Surrogate-model predictions

## P63/mmc Zn(0001)/I41/amd NbBO4(110) junction
ML-estimated r²SCAN+rVV10 results
remark: this method failed a lab check: work of separation
separation work: 0.55 J m-2

## Fm-3m LiBr(100) on R-3m NaN3(01-12)
ML-estimated r²SCAN+rVV10 results
separation work: 0.28 J m-2

## Tl(0001) on ZnF2(100) (rutile structure)
ML-estimated r²SCAN+rVV10 results
remark: this method has passed no lab check, and failed one on pairs that react
ideal work of separation (W_sep): 0.42 J m-2

## Ba(110) on top of IrO2(100)
ML-estimated r²SCAN+rVV10 results
remark: this method has passed no lab check, and failed one on pairs that react
ideal work of separation (W_sep): 3.51 J m-2

## Pnma NiSi(111)/I-42d AgInTe2(110) junction
ML-estimated r²SCAN+rVV10 results
remark: this method failed a lab check: work of separation
separation work: 1.46 J m-2

## Fm-3m Co(111) on P6222 NbSi2(0001)
ML-estimated r²SCAN+rVV10 results
separation work: 4.29 J m-2

## Pm-3m MgPd(100) on R-3m BaNiF6(10-10)
ML-estimated r²SCAN+rVV10 results
remark: this method failed a lab check: work of separation
separation work: 4.28 J m-2

## Pm-3m Ba3SnO(111)/Fm-3m Ni(111) junction
ML-estimated r²SCAN+rVV10 results
separation work: 2.52 J m-2